Surrogate-model predictions

- wurtzite AlN (space group P63mc), complex of Si substituting for Al and the Ni_i defect at nearest-neighbour separation: ML-predicted HSE06 E_B (neutral) 1.05 eV
- monoclinic HfO2 (space group P21/c), Sc_Hf-Si_Hf complex: ML-predicted HSE06 binding energy (positive if they attract) (Sc_Hf(-1) + Si_Hf(0) → Sc_Hf–Si_Hf(-1)) 0.25 eV
- Hf0.5Zr0.5O2 in hafnia's polar orthorhombic form, with Hf and Zr in alternate (001) planes, complex of a Ga_Hf substitution and Ti replacing a Zr atom: ML-HSE06 pair binding energy (Ga_Hf(-2) + Ti_Zr(-2) → Ga_Hf–Ti_Zr(-4)) -0.25 eV